Estimates from a network trained on simulations for real and hypothetical materials (not simulated directly).

Compound & Space group & Method & ε2^inter(3 eV) \\
\hline
Y2Zr4ZnIn5 & Im-3m & ML-r2SCAN meta-GGA & 14.2 \\
PrRu3B2 & P6/mmm & ML-r2SCAN meta-GGA & 16.8 \\